Surrogate-model predictions

Within ML-HSE06, a Cu–Nb defect pair (Cu_Hf–Nb_Hf) in polar orthorhombic hafnium(IV) oxide (Pca2_1, orthorhombic) is found to have a binding energy of the complex (> 0 is attractive) for E_F at the CBM of -1.15 eV.
A Fe–Li defect pair (Fe_Al–Li_i) in sapphire (aluminum(III) oxide) was studied in estimated HSE06, where its binding energy of the complex (> 0 is attractive) for (Fe_Al–Li_i)²⁻ from Fe_Al⁻ + Li_i⁻ equals 1.44 eV.
Within estimated HSE06, interstitial Co next to interstitial Co in h-BN (P63/mmc) is found to have a binding energy of the complex (> 0 is attractive) for (Co_i–Co_i)²⁺ from Co_i⁺ + Co_i⁺ of -0.91 eV.
Within estimated HSE06, an Y–Ni defect pair (Y_Ti–Ni_i) in rutile titanium(IV) oxide is found to have a binding energy of the complex (> 0 is attractive) for (Y_Ti–Ni_i)⁻ from Y_Ti⁻ + Ni_i⁰ of 0.14 eV.
Within surrogate HSE06, a Be–Ta defect pair (Be_Ga–Ta_In) in CuAu-I ordered In0.5Ga0.5As (ordered arrangement of the alloy atoms) is found to have a binding energy of the complex (> 0 is attractive) for neutral defects of 0.88 eV.
A Be–Na defect pair (Be_Si–Na_C) in 4H-carborundum (P6_3mc, hexagonal) was studied in ML-predicted HSE06, where its binding energy of the complex (> 0 is attractive) for (Be_Si–Na_C)²⁻ from Be_Si²⁻ + Na_C⁰ equals 1.7 eV.
A Fe–Si defect pair (Fe_i–Si_i) in elemental silicon was studied in ML-predicted HSE06, where its binding energy of the complex (> 0 is attractive) for E_F at the VBM equals 0.1 eV.
A Li–Li defect pair (Li_i–Li_i) in gallium monoarsenide was studied in ML-predicted HSE06, where its binding energy of the complex (> 0 is attractive) for (Li_i–Li_i)⁰ from Li_i⁺ + Li_i⁺ + 2 e⁻ equals -0.12 eV.
A Li–Ga defect pair (Li_Ga–Ga_i) in gallium mononitride was studied in estimated HSE06, where its binding energy of the complex (> 0 is attractive) for E_F at the CBM equals 3.19 eV.
An As–Ca defect pair (As_Si–Ca_Si) in quartz (silicon(IV) oxide) (P3_221, trigonal) was studied in ML-estimated HSE06, where its binding energy of the complex (> 0 is attractive) for (As_Si–Ca_Si)⁺ from As_Si⁺ + Ca_Si⁰ equals 1.08 eV.
Within estimated HSE06, Ag on Ga's site next to Li on Ga's site in beta-Ga2O3 (C2/m) is found to have a binding energy of the complex (> 0 is attractive) for neutral defects of 1.35 eV.
Within surrogate HSE06, a Li–Co defect pair (Li_Mo–Co_i) in 2H-moly disulfide is found to have a binding energy of the complex (> 0 is attractive) for (Li_Mo–Co_i)²⁻ from Li_Mo³⁻ + Co_i⁺ of 1.82 eV.
Within estimated HSE06, Nb on C's site next to S on C's site in C (Fd-3m) is found to have a binding energy of the complex (> 0 is attractive) for (Nb_C–S_C)⁰ from Nb_C⁰ + S_C⁰ of 2.17 eV.
Within ML-predicted HSE06, a Re–Sn defect pair (Re_Ga–Sn_Ga) in indium gallium zinc oxide (P2/m, monoclinic) (ordered arrangement of the alloy atoms) is found to have a binding energy of the complex (> 0 is attractive) for (Re_Ga–Sn_Ga)⁴⁺ from Re_Ga³⁺ + Sn_Ga⁺ of -0.96 eV.
Within surrogate HSE06, a S–Cu defect pair (S_P–Cu_i) in gallium monophosphide is found to have a binding energy of the complex (> 0 is attractive) for E_F at midgap of -0.37 eV.
Within ML-predicted HSE06, an Al–Ga defect pair (Al_Ge–Ga_Si) in zinc blende Si0.5Ge0.5 (ordered arrangement of the alloy atoms) is found to have a binding energy of the complex (> 0 is attractive) for (Al_Ge–Ga_Si)⁰ from Al_Ge⁻ + Ga_Si⁻ + 2 h⁺ of -0.06 eV.
Ta on Zn's site next to Ta on Zn's site in wurtzite ZnO (P63mc) was studied in surrogate HSE06, where its binding energy of the complex (> 0 is attractive) for (Ta_Zn–Ta_Zn)⁴⁺ from Ta_Zn²⁺ + Ta_Zn²⁺ equals -1.39 eV.
Within ML-estimated HSE06, Al on Zr's site next to P on Zr's site in HfZrO4 (Pc) (an ordered alloy) is found to have a binding energy of the complex (> 0 is attractive) for E_F at midgap of 0.7 eV.
In on Zr's site next to Zn on Zr's site in monoclinic ZrO2 (P21/c) was studied in ML-estimated HSE06, where its binding energy of the complex (> 0 is attractive) for E_F at midgap equals -0.22 eV.
A Si–Na defect pair (Si_Ge–Na_i) in germanium was studied in ML-HSE06, where its binding energy of the complex (> 0 is attractive) for (Si_Ge–Na_i)⁺ from Si_Ge⁰ + Na_i⁺ equals -0.01 eV.